# ML estimates for real and hypothetical materials

amorphous Ba0.7Sc0.3O1.15/ML tungsten disulfide
functional: ML-r2SCAN with hybrid band edges
remark: a learned potential made the glass; this method failed a lab check
CBO (insulator minus the semiconductor): 3.03 eV

(Al0.79Y0.21)2O3 glass
functional: ML-r²SCAN
remark: a learned potential made the glass
formation energy: -3.27 eV per atom

MoSb2O8 [P21], T/K = 300
functional: ML-r²SCAN
lattice thermal conductivity without isotope scattering: 10.1 W/(m K)

tantalum in contact with gallium nitride (000-1)
functional: ML-r²SCAN
specific interface energy γi: -0.26 J/m^2

ML indium monoselenide in contact with ruthenium(10-11)
functional: ML-r2SCAN+rVV10 with HSE06 band edges
remark: this method failed a lab check
n-type Schottky barrier height: 0.98 eV

AuZn in contact with 6H-SiC(000-1)
functional: ML-r²SCAN
specific interface energy γi: 1.66 J/m^2

K2Rb9NaZn6F24 [P-3m1]
functional: ML-r²SCAN
low-frequency dielectric constant: 8.1

lanthanum indate (100)–tungsten(110) interface
functional: ML-r2SCAN+rVV10
remark: this method failed a lab check
reversible work per unit area to separate the interface into two free surfaces: 2.78 J/m^2

CH2O2F2·HF [P21]
functional: ML-r2SCAN+rVV10
CBM effective mass: 1.14 mₑ

ScGa2 in contact with germanium(100)
functional: ML-r2SCAN with HSE06 band edges
remark: this method failed a lab check
n-type Schottky barrier height: 0.28 eV

monolayer PdS2 on NbN(100)
functional: ML-r2SCAN+rVV10 with HSE06 band edges
remark: this method failed a lab check
n-type Schottky barrier height: 0.80 eV

NaBa2AlO4 [P213]
functional: ML-r²SCAN
lattice contribution to the thermal conductivity at 300 K (directional average, single isotope per element, r2SCAN + BTE): 1.46 W/(m K)

zirconium(0001) deposited on zinc orthostannate (010) [spinel (110)], fit 2
functional: ML-r2SCAN+rVV10
remark: this method failed a lab check
work per unit area to separate the interface into two free surfaces: 4.91 J/m^2

Na3VH6 [P21/c]
functional: ML-r²SCAN
high-frequency dielectric constant ε∞ (r2SCAN): 3.74

Ba2La2O5 (110) [C2/c], from the bulk band edges
functional: ML-HSE06
ionization potential: 4.43 eV

BaSm3As6Pd5Rh [C2/m], (110) surface
functional: ML-RPBE
RPBE adsorption energy of N: 0.58 eV

Y3Zn2Bi (001) [P4/mmm]
functional: ML-r²SCAN
work function: 4.23 eV

I4/mmm Th2N2Te(103) on P-4m2 AlGaAs2(001) [zincblende (100)]
functional: ML-r2SCAN+rVV10 with HSE06 band edges
valence-band edge of the film above that of the substrate: -0.30 eV

terbium arsenide (100) deposited on Pd7Se4(110)
functional: ML-r2SCAN+rVV10
remark: this method failed a lab check
work per unit area to separate the interface into two free surfaces: 1.80 J/m^2

Fm-3m InTe(100) on Fd-3m ZnGa2O4(111)
functional: ML-r2SCAN+rVV10 with HSE06 band edges
remark: this method failed a lab check
n-type Schottky barrier height: 1.28 eV

ML molybdenum diselenide in contact with molybdenum disilicide (110)
functional: ML-r2SCAN+rVV10 with HSE06 band edges
remark: this method failed a lab check
n-type Schottky barrier height: 0.55 eV

OsTa/amorphous hafnium silicate
functional: ML-r²SCAN
remark: a learned potential made the glass; this method failed a lab check
effective work function of the metal on the dielectric: 4.26 eV

CaCu2As2 [P-3m1]
functional: ML-HSE06
estimated bandgap energy: 0.00 eV

Ag(111) on BaO(001) (rock salt structure)
functional: ML-r2SCAN+rVV10 with HSE06 band edges
n-type Schottky barrier height: 2.05 eV

Cu7Sn6 [R32]
functional: ML-r²SCAN
plasma energy: 5.17 eV

SnGeSeS [Pmc21], (011) surface
functional: ML-r2SCAN+rVV10
surface energy: 0.41 J/m^2

Sc6LiSe2 (10-4) [P21/c]
functional: ML-r²SCAN
work function: 3.28 eV

Hf13.2Nb7.3Zr6.6Al6O66.9 glass
functional: ML-r2SCAN with HSE06's shift
remark: a learned potential made the glass; this method failed a lab check
estimated Tauc gap energy ET: 4.43 eV

TeSeO4 (010) [Pmc21]
functional: ML-r²SCAN
surface energy: 0.31 J/m^2

YSc7S12 [Fddd], T/K = 300
functional: ML-r2SCAN+rVV10
lattice thermal conductivity without isotope scattering: 4.3 W/(m K)

PdBi2 in contact with silicon(100)
functional: ML-r²SCAN
specific interface energy γi: 0.57 J/m^2

Sc3WO6 [Ia-3]
functional: ML-HSE06
electronic contribution to the dielectric constant: 4.75